ML-r2SCAN meta-GGA predicts that CuZnAl [P41] has an interband ε2 (1.5 eV) of 51.6.
ML-r2SCAN meta-GGA gives CaGa3Sn2Pt5Rh [Amm2] an interband ε2 (1.5 eV) of 22.9.
ML-r2SCAN meta-GGA predicts that Ba3Si2Zn7 [R-3m] has an interband ε2 (1.5 eV) of 22.5.
ML-r2SCAN meta-GGA gives BaAu2GaGe [C2/c] an interband ε2 (1.5 eV) of 23.6.
ML-r2SCAN meta-GGA predicts that CaMn2Cd3In4O8 [Cmm2, orthorhombic] has an interband ε2 (1.5 eV) of 5.29.
ML-r2SCAN meta-GGA predicts that BaAu3Al2 [Cmcm, orthorhombic] has an interband ε2 (1.5 eV) of 20.4.
ML-r2SCAN+rVV10 gives Y2GaHfSb4 [P3m1, trigonal] an interband ε2 (1.5 eV) of 14.3.
ML-r2SCAN meta-GGA gives VNiMn4 [F-43m] an interband ε2 (1.5 eV) of 38.6.
ML-r2SCAN meta-GGA predicts that Zr2TiAuC [P4/mmm, tetragonal] has an interband ε2 (1.5 eV) of 19.8.
ML-r2SCAN+rVV10 predicts that SnCuBiAs [P4/nmm, tetragonal] has an interband ε2 (1.5 eV) of 24.9.
ML-r2SCAN meta-GGA predicts that LaPdCuGe2 [I-4m2] has an interband ε2 (1.5 eV) of 12.5.
ML-r2SCAN meta-GGA predicts that Y5Cu4AgSn [P-42m, tetragonal] has an interband ε2 (1.5 eV) of 15.7.
ML-r2SCAN+rVV10 gives Sr3Ca4YBi12 [Amm2, orthorhombic] an interband ε2 (1.5 eV) of 16.7.
ML-r2SCAN meta-GGA predicts that Ca2Zn24InGe3O6 [R-3m, rhombohedral] has an interband ε2 (1.5 eV) of 29.2.
ML-r2SCAN meta-GGA gives Al21Mn8W7C12 [Fm-3m, cubic] an interband ε2 (1.5 eV) of 23.4.
ML-r2SCAN meta-GGA gives Mg4Ir7As6 [Im-3m, cubic] an interband ε2 (1.5 eV) of 16.6.